Formula	Space group	System	Method	Remark	Result
ZnSe (zinc selenide)	P6_3mc	F incorporated on the Se sublattice	an ML model of the study of a defect (r²SCAN, against HSE06's band edges)	further charges may be stable	defect's formation energy in mid-gap, under the growth that favours it 1.2 eV
Sr3Al3Ge2SbO14	P321	Sn incorporated on the Sb sublattice, in the growth that favours it most	ML-r²SCAN with HSE06 band edges	further charges may be stable	formation energy with Fermi level in mid gap 0.3 eV